Properties predicted by machine learning for possibly hypothetical materials (not simulated directly).

ML-r²SCAN predicts that Ba9CaMg2Te12 (P2_12_12) has an isotopically pure average lattice thermal conductivity at room temperature (r2SCAN, BTE) of 1.3 W/m·K.
ML-r2SCAN+rVV10 gives double perovskite Sr2CdTeO6 a B0 of 133 GPa.